Machine-learning estimates, not calculations

compound; system; method; remark; location of ε(+6/+4) above the valence band edge [eV]
m-HfO2; fluorine in place of one oxygen atom paired with a P_O substitution; surrogate HSE06; shallow levels aren't counted; 1.73